Output of a DFT surrogate for real and hypothetical materials

At the ML-r2SCAN+rVV10 level, a neutral Ni vacancy (V_Ni) in Ni2GeO4 in Fd-3m (Ni-rich chemical potentials) shows a defect formation enthalpy ΔHf of 4.73 eV.
At the ML-r2SCAN+rVV10 level, Sb2S3(100) covered by TiN(100) (remark: this method failed a lab check) shows an ideal work of separation (W_sep) of 0.67 J/m2.
At the ML-HSE level, Cs2CrS3 in Cmce shows an estimated band gap of 1.57 eV.
According to an ML model of a learned potential, amorphous Ge8As26Al9S48Se9 has a specific mass of 3.11 g/cm^3.
According to ML-r²SCAN, NiRu8 in I4/mmm has a modulus of rigidity of 178 GPa.
At the ML-HSE06 with spin–orbit coupling level, an AlAs0.4375P0.5625/GaAs heterostructure on a (110) AlAs0.45P0.55 substrate (remark: this method failed a lab check) shows a VBO (AlAs0.4375P0.5625 relative to GaAs) of -0.97 eV.
At the ML-r2SCAN with HSE06 band edges level, HfMo2 on Si(110), with segregated Li (remark: this method failed a lab check) shows an electron injection barrier of 0.34 eV.
According to ML-HSE06 on a learned potential's paths, migration of the H vacancy in Mg(ClO2)2·6H2O in P4_2/nmc (ion charge: 2, path: the easiest) has a diffusion energy barrier of 0.52 eV.